These calculated values have been blurred a little, so none is exact.

Going by approximate r2SCAN+rVV10 with HSE06 band edges, the conduction band offset ΔEc (positive if lower in WTe2) for MoSSe/WTe2 bilayer should be about -0.2 eV.
The entry for Se in place of Ge or Si at the interface of Si0.75Ge0.25 on Si(001) (1.69×10¹⁴ per cm²) (remark: the alloy is an ordered stand-in) records the approximate r²SCAN substitutional impurity energy in the third atomic plane of silicon, referenced to the principal interface site as about 0.03 eV.
Within the approximate PBE0 approximation, the binding energy (isolated defects minus complex) for (In_{Sn}-In_{Sn})[2-] formed from In_{Sn}[-] + In_{Sn}[-] for an In–In defect pair (In_{Sn}–In_{Sn}) in rutile SnO2 (P42/mnm, No. 136) takes the value -0.42 eV.
In this work, the migration energy (Em) parallel to [0 0 1] for Fe migration by the interstitial mechanism in Si2N2O (Cmc21, orthorhombic, charge +2, unpaired electrons: 4) at the approximate HSE level is 0.66 eV.
In this work, the relative energy (Ge site in bulk-like Si0.75Ge0.25 vs. main interface site) for Mg substituting for Ge or Si at the Si/Si0.75Ge0.25(001) interface (1.66×10¹⁴ cm⁻²) (remark: the alloy is an ordered stand-in) at the approximate r²SCAN level is 0.0 eV.
We consider interstitial P diffusion in SiC (P63mc, No. 186, 4H, charge state -1), for which the approximate HSE migration energy for two-dimensional diffusion in the (0 0 1) plane is 1.08 eV.
Applied to SrHfO3/YLuO3 on a (001) Sr0.5Pb0.5Zr0.75Ge0.25O3 substrate, approximate dielectric-dependent hybrid + SOC gives the valence band offset ΔEv (positive if lower in YLuO3) as about -0.89 eV.
The approximate HSE metastable (0/-) CTL below the CBM for a Zr–H defect pair (Zr_{Sc}–H_{i}) in cubic Sc2O3 (Ia-3, No. 206) is about 0.46 eV.
Approximate r²SCAN puts the monovacancy formation energy for migration of the Re_{Ag}–V_{Ag} pair in Ag (remark: The lowest form has the vacancy as far from the guest as the definition allows, so they may repel, and be kept together only by the definition) at 0.67 eV.
Result for a C–O defect pair (C_{Si}–O_{N}) in beta-Si3N4 (remark: some electrons of C_Si–O_N(-3) may be the host's own; the host may rearrange around O_N(-1)), approximate HSE level, binding energy (isolated defects minus complex) for (C_{Si}-O_{N})[3-] formed from C_{Si}[2-] + O_{N}[-]: 1.54 eV.
When a C–Cd defect pair (C_{Ga}–Cd_{Ga}) in GaN is treated with approximate r²SCAN, the E(d = 4.5 Å) − E(nearest pair) for q = 0 (lowest found) is 0.7 eV.
For reference, the approximate r²SCAN highest transition-state energy among solute hops for migration of the F_{N}–V_{N} pair in BN (F-43m, No. 216, zinc-blende, charge state +3) (remark: The guest and the vacancy have formal charges of one sign, so they may repel, and be kept together only by the definition) is about 4.2 eV.
